Q: What does ML-r2SCAN+rVV10 with HSE06 band edges give for monoclinic ScNbO<sub>4</sub>(110) on top of cubic SrTiO<sub>3</sub>(100)?
A: The valence offset (film less substrate) is -0.74 eV.

Q: What does ML-r2SCAN+rVV10 with HSE06 band edges give for orthorhombic Sb<sub>2</sub>Se<sub>3</sub>(101) on top of cubic AlP(100)?
A: The valence offset (film less substrate) is 0.38 eV.

Task: estimate the ML-r2SCAN+rVV10 with HSE06 band edges result for cubic ScN(100) on top of chalcopyrite CuInTe<sub>2</sub>(001).
Answer: valence offset (film less substrate) -0.15 eV

Task: estimate the ML-r2SCAN+rVV10 with HSE06 band edges result for orthorhombic Bi<sub>2</sub>TeO<sub>5</sub>(100) on top of monoclinic HfZrO<sub>4</sub>(10-2) [ferroelectric hafnia (210)].
Answer: valence offset (film less substrate) 0.71 eV

Task: estimate the ML-r2SCAN+rVV10 with HSE06 band edges result for cubic AgBr(110) on top of cubic ZnGa<sub>2</sub>O<sub>4</sub>(100).
Answer: valence offset (film less substrate) 2.23 eV

Q: What does ML-r2SCAN+rVV10 with HSE06 band edges give for tetragonal SrWO<sub>4</sub>(001) on top of rhombohedral Ba<sub>3</sub>As<sub>2</sub>O<sub>8</sub>(01-15)?
A: The valence offset (film less substrate) is -0.18 eV.

Q: What does ML-r2SCAN+rVV10 with HSE06 band edges give for rhombohedral NaInS<sub>2</sub>(10-11) on top of hexagonal InN(11-20)?
A: The valence offset (film less substrate) is -0.62 eV.

Task: estimate the ML-r2SCAN+rVV10 with HSE06 band edges result for cubic MgAl<sub>2</sub>O<sub>4</sub>(111) on top of cubic CdSe(110), coincidence cell 2.
Answer: valence offset (film less substrate) -1.71 eV